Estimates for ideal, clean interfaces

ML-r²SCAN+rVV10 predicts that Pnma NiGe(001) on P21/m ZrSe3(001) (remark: this method failed a lab check: work of separation) has an ideal work of separation of 0.68 J m⁻².
ML-r²SCAN+rVV10 predicts that the cubic TiIr$_{3}$(100)/hexagonal Ho(10$\bar{1}$0) interface has an ideal work of separation of 4.85 J m⁻².
ML-r²SCAN+rVV10 predicts that the hexagonal WC(11$\bar{2}$0)/orthorhombic CdP$_{2}$(110) interface (remark: this method failed a lab check: work of separation) has an ideal work of separation of 2.19 J m⁻².
ML-r²SCAN+rVV10 predicts that the tetragonal Cr$_{5}$B$_{3}$(101)/tetragonal FePt(100) interface has an ideal work of separation of 5.08 J m⁻².
ML-r²SCAN+rVV10 predicts that the body-centered cubic Ta(110)/orthorhombic Zr$_{2}$Se(100) interface has an ideal work of separation of 3 J m⁻².
ML-r²SCAN+rVV10 gives P63/mcm Ti5Si3(10-10) on Immm RbO(001) (remark: this method failed a lab check: work of separation) an ideal work of separation of 0.46 J m⁻².
ML-r²SCAN+rVV10 predicts that the tetragonal BaTe$_{2}$(112)/chalcopyrite MgGeAs$_{2}$(110) interface has an ideal work of separation of 0.53 J m⁻².
ML-r²SCAN+rVV10 predicts that Pm-3m ScRh3(100) on Fm-3m TiC(100) has an ideal work of separation of 3.49 J m⁻².